The accepted ML-estimated resistivity of NdPt3P is 300 μΩ·cm.